Neural-network predictions for known or invented materials

Task: estimate the ML-r²SCAN with HSE06's shift result for amorphous Hf74Si18Ni8 oxynitride with 50% N (remark: a learned potential made the glass; this method failed a lab check).
Answer: estimated Tauc gap 3.37 eV

Task: estimate the ML-r²SCAN+rVV10 result for C10Ag8CuN10 (P2_1/c).
Answer: mean electron mass 7.6 m_e

Task: estimate the ML-r²SCAN with HSE06 band edges result for a Mg2Y/4H-SiC(0001) Schottky contact (remark: this method failed a lab check).
Answer: electron barrier 1.19 eV

Task: estimate the ML-r2SCAN result for ordered Si0.75Sn0.25(111) (Pm-3n).
Answer: work function 4.48 eV

Task: estimate the ML-r²SCAN+rVV10 result for ZnGa3As3Te(11-20) (R3m) (from the bulk band edges).
Answer: ionization energy 5.01 eV

Q: What does ML-r2SCAN give for La2Mg16Pd (R3m)?
A: The energy of formation is -0.14 eV/atom.

Task: estimate the ML-r²SCAN+rVV10 result for ordered Al0.75Ga0.25N (Cm).
Answer: bulk modulus 210 GPa

Q: What does ML-r2SCAN give for neutral V_Sc in ScO (I4/mmm) (Sc-rich)?
A: The defect formation energy is 1.81 eV.